compound  functional  remark  Schottky barrier height for electrons [eV]
Pm-3m ScPd3(110) on F-43m ZnTe(110)  ML-r2SCAN+rVV10 with HSE06 band edges  this method failed a lab check  1.3
TiSi2(010) [Cmcm] on Sc2O3(110), coincidence cell 2  ML-r2SCAN+rVV10 with HSE06 band edges  this method failed a lab check  1.3